Estimates, from a fitted model

For each compound: ML-estimated band gap [electronvolts]; ML-estimated hardness H [gigapascals]
LiPb0.5Ca0.5AlF6 7.4 3.4
Mo0.22W0.78O2 1.0 14
Sr2V2(BiO5)3 2.3 3.7
Sr2CeRuO6 1.4 8
Tl3SbSe3 1.3 0.58
CaY2S4 3.0 3.2
Ba2Sr2B4O10 5.4 4.9
CaMn0.2Zn1.8Sb2 0.28 2.4
Ga2.97In0.03SbP2 1.7 7.0
Lu0.54Er0.46VO4 [No. 141] 3.7 7.1
Cs2SnI5.33Cl0.67 1.3 0.64
Ho0.75Y1.25O3 5.4 8
BiCuOS0.43Se0.57 0.9 1.7
Sr4AuTaO8 2.6 6.7
K10Zn4Si4S17 3.9 1.5
BaY7Mg5Nb3O24 4.0 9